Output of a DFT surrogate for real and hypothetical materials (not calculations).

Ti₂CaSb₃ (space group Pmn2₁), (0 1 0) surface; ML-r2SCAN+rVV10; surface energy 0.90 J/m^2
CoAl/Si(001) Schottky junction; ML-r2SCAN; interfacial energy 0.96 J/m^2
Na2CuTiO4 (space group P-1); ML-r2SCAN+U (remark: without LO-TO splitting); highest-frequency Γ mode without LO–TO splitting 658 cm⁻¹
AgPdAuF₆ (space group P4₂nm), (1 0 0) surface, from the bulk band edges; ML-HSE06; ionization energy 8.01 eV
Cu(001)–ZnTiO₃(10−14) (ilmenite structure) interface; ML-r2SCAN+rVV10 (remark: this method failed a lab check); ideal work of separation (W_sep) 1.17 J/m^2
interface of AlPSb (Sb content 31.25%) with Ge, (001) orientation, at the in-plane lattice constant of Si₀.₇₅Ge₀.₂₅; ML-HSE06 with spin–orbit coupling (remark: this method failed a lab check); valence band offset Ev(AlP₀.₆₈₇₅Sb₀.₃₁₂₅) − Ev(Ge) -0.81 eV
Na(CH₄OP₂)Cl·H₂O (space group C2); ML-r2SCAN+rVV10; effective mass of holes 5.1 m₀
Ca₄BiNTe (space group I4mm); ML-r2SCAN+rVV10; effective mass of holes 0.45 m₀